Machine-learning estimates, not calculations

{"compound": "Fm-3m Ac(111) on I-42d CaGeN2(110)", "method": "surrogate r²SCAN+rVV10", "remark": "this method failed a lab check: work of separation", "W_sep [J/m^2]": 2.01}
{"compound": "ScPt(110)/Al₄CO₄(110) junction", "method": "surrogate r²SCAN+rVV10", "remark": "this method failed a lab check: work of separation", "W_sep [J/m^2]": 1.47}
{"compound": "VB(111)/NiGe(101) junction", "method": "surrogate r²SCAN+rVV10", "W_sep [J/m^2]": 3.76}
{"compound": "CrB₄(001)/Ba₃P₂O₈(0001) junction", "method": "surrogate r²SCAN+rVV10", "remark": "this method failed a lab check: work of separation", "W_sep [J/m^2]": 0.79}
{"compound": "Tm(101̄1)/Mo₂GaC(0001) junction", "method": "surrogate r²SCAN+rVV10", "W_sep [J/m^2]": 3.85}
{"compound": "Cu(111)/Zr₃AlN(021) junction", "method": "surrogate r²SCAN+rVV10", "W_sep [J/m^2]": 3.54}
{"compound": "TiSi₂(111) (Fddd)/YZn(110) junction", "method": "surrogate r²SCAN+rVV10", "W_sep [J/m^2]": 2.64}
{"compound": "Pnma Pt2Ge3(100) on R-3m KBiS2(11-20)", "method": "surrogate r²SCAN+rVV10", "remark": "this method failed a lab check: work of separation", "W_sep [J/m^2]": 1.16}
{"compound": "Pt(110)/TaMoN(001) junction", "method": "surrogate r²SCAN+rVV10", "W_sep [J/m^2]": 2.8}
{"compound": "Zr(0001)/zinc blende-structured BN(110) interface", "method": "surrogate r²SCAN+rVV10", "remark": "this method failed its lab check", "W_sep [J/m^2]": 2.7}
{"compound": "Pd₇Se₄(110)/Ti₃SiC₂(0001) junction", "method": "surrogate r²SCAN+rVV10", "W_sep [J/m^2]": 4.49}
{"compound": "Fm-3m Au(111) on P-3m1 CaMg2Bi2(0001)", "method": "surrogate r²SCAN+rVV10", "remark": "this method failed a lab check: work of separation", "W_sep [J/m^2]": 1.44}
{"compound": "NiGe(101)/PtIn₂(111) junction", "method": "surrogate r²SCAN+rVV10", "W_sep [J/m^2]": 1.89}
{"compound": "β-Co(100)/MgWO₄(110) junction", "method": "surrogate r²SCAN+rVV10", "remark": "this method failed a lab check: work of separation", "W_sep [J/m^2]": 1.01}
{"compound": "Sr₃P₂O₈(0001)/NaCl(100) junction", "method": "surrogate r²SCAN+rVV10", "W_sep [J/m^2]": 0.4}
{"compound": "R32 Ni3S2(10-11) on Pnnm FeP2(101)", "method": "surrogate r²SCAN+rVV10", "remark": "this method failed a lab check: work of separation", "W_sep [J/m^2]": 2.25}